* single-layer arsenene supported on lead(111): ML-r2SCAN+rVV10 unrelaxed work of separation 0.41 J/m²
* single-layer tin monoxide supported on rhodium(100): ML-r2SCAN+rVV10 unrelaxed work of separation 2.68 J/m²
* single-layer α-In2Se3 (tetrahedral indium down) supported on iridium oxide (110): ML-r2SCAN+rVV10 unrelaxed work of separation 1.08 J/m²
* monolayer MoS2 on ZrSiSe: ML-r2SCAN+rVV10 unrelaxed work of separation 0.29 J/m²
* single-layer WSi2N4 supported on tantalum(111): ML-r2SCAN+rVV10 unrelaxed work of separation 0.53 J/m²
* single-layer h-BN supported on palladium(100): ML-r2SCAN+rVV10 unrelaxed work of separation 0.62 J/m²
* monolayer HfSe2 on Nb2CS2: ML-r2SCAN+rVV10 unrelaxed work of separation 0.28 J/m²
* monolayer MoSSe (S side down) on Pb(100): ML-r2SCAN+rVV10 unrelaxed work of separation 0.42 J/m²
* single-layer platinum ditelluride supported on osmium(0001): ML-r2SCAN+rVV10 unrelaxed work of separation 1.83 J/m²
* monolayer α-In2Se3 (octahedral In down) on Al(110): ML-r2SCAN+rVV10 unrelaxed work of separation 1.70 J/m²
* single-layer germanium monosulfide supported on dicalcium nitride: ML-r2SCAN+rVV10 unrelaxed work of separation 2.28 J/m²
* monolayer GaTe on Ru(10-10): ML-r2SCAN+rVV10 unrelaxed work of separation 1.61 J/m²
* monolayer PbI2 on PdTe2: ML-r2SCAN+rVV10 unrelaxed work of separation 0.20 J/m²
* single-layer zirconium triselenide supported on zirconium carbide (100): ML-r2SCAN+rVV10 unrelaxed work of separation 1.00 J/m²
* single-layer zirconium triselenide supported on cadmium(0001): ML-r2SCAN+rVV10 unrelaxed work of separation 0.80 J/m²
* monolayer GaS on Pt(100): ML-r2SCAN+rVV10 unrelaxed work of separation 1.28 J/m²
* single-layer tungsten diselenide supported on scandium(0001): ML-r2SCAN+rVV10 unrelaxed work of separation 1.82 J/m²
* single-layer α-In2Se3 (tetrahedral indium down) supported on gold(110): ML-r2SCAN+rVV10 unrelaxed work of separation 0.63 J/m²
* single-layer phosphorene supported on chromium(110): ML-r2SCAN+rVV10 unrelaxed work of separation 5.05 J/m²
* single-layer platinum diselenide supported on cobalt disilicide (110): ML-r2SCAN+rVV10 unrelaxed work of separation 1.03 J/m²
* single-layer tin monoxide supported on Cu3Au(111): ML-r2SCAN+rVV10 unrelaxed work of separation 1.19 J/m²
* monolayer α-In2Se3 (octahedral In down) on Au(100): ML-r2SCAN+rVV10 unrelaxed work of separation 0.85 J/m²
* single-layer tungsten disulfide supported on hafnium nitride (100): ML-r2SCAN+rVV10 unrelaxed work of separation 1.25 J/m²
* single-layer tin monoxide supported on CuZn(110): ML-r2SCAN+rVV10 unrelaxed work of separation 0.91 J/m²
* monolayer PdSe2 on Y(0001): ML-r2SCAN+rVV10 unrelaxed work of separation 5.46 J/m²
* single-layer WSSe (Se side down) supported on zirconium silicon telluride: ML-r2SCAN+rVV10 unrelaxed work of separation 0.29 J/m²
* monolayer Sb2Te3 on Zr(0001): ML-r2SCAN+rVV10 unrelaxed work of separation 3.86 J/m²
* single-layer palladium disulfide supported on rhodium(110): ML-r2SCAN+rVV10 unrelaxed work of separation 2.54 J/m²
* monolayer ZrSe3 on Ru(0001): ML-r2SCAN+rVV10 unrelaxed work of separation 2.22 J/m²
* single-layer tin selenide supported on zirconium silicon sulfide: ML-r2SCAN+rVV10 unrelaxed work of separation 0.39 J/m²
* single-layer arsenene supported on nickel monoaluminide (110): ML-r2SCAN+rVV10 unrelaxed work of separation 1.11 J/m²
* monolayer GeS on Ag(110): ML-r2SCAN+rVV10 unrelaxed work of separation 0.88 J/m²